Machine-learning estimates, not calculations

Within ML-estimated r²SCAN+rVV10, Fm-3m PbSe(110) on Fm-3m K2O(110) is found to have a work of separation of 1.23 J/m².
Within ML-estimated r²SCAN+rVV10, a film of cubic ZrC (100) on hexagonal VP (101̄0) is found to have a work of separation of 1.91 J/m².
Within ML-estimated r²SCAN+rVV10, Cu (111) on a FeB-type TiB (101) substrate (remark: this method has passed no lab check, and failed one on pairs that react) is found to have a work of separation of 3.07 J/m².
a film of triclinic Nb₂Se₉ (001) on orthorhombic Sr₃As₄ (110) was studied in ML-estimated r²SCAN+rVV10, where its work of separation equals 0.69 J/m².
a film of hexagonal Cr₂AlC (0001) on rhombohedral GeSb₂Te₄ (0001) was studied in ML-estimated r²SCAN+rVV10 (remark: this method failed a lab check: work of separation), where its work of separation equals 2.13 J/m².
Within ML-estimated r²SCAN+rVV10, Fm-3m Cu(100) on Cmce FeSi2(010) (remark: this method failed a lab check: work of separation) is found to have a work of separation of 2.45 J/m².
CoAl (110) on a rutile-type OsO₂ (110) substrate was studied in ML-estimated r²SCAN+rVV10 (remark: this method has passed no lab check, and failed one on pairs that react), where its work of separation equals 2.89 J/m².
Within ML-estimated r²SCAN+rVV10, a film of tetragonal Hf₂Ge (112) on rutile RuO₂ (101) is found to have a work of separation of 5.2 J/m².
a film of TaN (101̄0) (P6̄2m) on bcc W (110) was studied in ML-estimated r²SCAN+rVV10, where its work of separation equals 4.76 J/m².
a film of trigonal Ti₆O (101̄0) on hexagonal Ru (101̄1) was studied in ML-estimated r²SCAN+rVV10, where its work of separation equals 5.41 J/m².
Within ML-estimated r²SCAN+rVV10, a film of rhombohedral LiRhO₂ (101̄4) on tetragonal MgSiAs₂ (001) is found to have a work of separation of 1.75 J/m².
Within ML-estimated r²SCAN+rVV10, a film of fcc Pd (100) on CsCl-type NdCd (111) is found to have a work of separation of 3.92 J/m².
Within ML-estimated r²SCAN+rVV10, a film of cubic YMg (110) on β′-TaRu (101) is found to have a work of separation of 3.18 J/m².
a film of cubic SrF₂ (111) on spinel ZnAl₂S₄ (111) was studied in ML-estimated r²SCAN+rVV10, where its work of separation equals 0.86 J/m².
Within ML-estimated r²SCAN+rVV10, a film of fluorite-type PtIn₂ (111) on trigonal Ni₂In₃ (0001) is found to have a work of separation of 2.5 J/m².
Within ML-estimated r²SCAN+rVV10, a film of oP₁₀-CrB₄ (101) on tetragonal ZnSnP₂ (100) (remark: this method failed a lab check: work of separation) is found to have a work of separation of 1.6 J/m².
Within ML-estimated r²SCAN+rVV10, P63/mmc V2AlC(0001) on Fm-3m BaF2(110) (remark: this method failed a lab check: work of separation) is found to have a work of separation of 0.61 J/m².
a film of rhombohedral HgIn (101̄4) on tetragonal NbPd₃ (112) was studied in ML-estimated r²SCAN+rVV10, where its work of separation equals 2.42 J/m².
a film of monoclinic TaSe₃ (101̄) on hexagonal AuSn (101̄1) was studied in ML-estimated r²SCAN+rVV10, where its work of separation equals 0.5 J/m².
Within ML-estimated r²SCAN+rVV10, a film of tetragonal Y₂Ge₂O₇ (001) on monoclinic ZnWO₄ (010) is found to have a work of separation of 1.2 J/m².
Within ML-estimated r²SCAN+rVV10, Pmmn Cu3Sn(001) on Pnma IrGe(011) is found to have a work of separation of 2.28 J/m².
Within ML-estimated r²SCAN+rVV10, Sr (001) on a Ti-terminated 211 MAX-type Ti₂AlN (0001) substrate (remark: this method has passed no lab check, and failed one on pairs that react) is found to have a work of separation of 1.84 J/m².
Within ML-estimated r²SCAN+rVV10, a film of tetragonal V₅Si₃ (101) on tetragonal Ti₅Se₄ (100) is found to have a work of separation of 2.04 J/m².
Within ML-estimated r²SCAN+rVV10, a film of fluorite CaF₂ (111) on tetragonal FeF₂ (001) is found to have a work of separation of 0.91 J/m².